crystal  space group  functional  mh* [m_e]
In7LaLi2Se24Tl6  Pmm2, orthorhombic  ML-r2SCAN+rVV10  1.3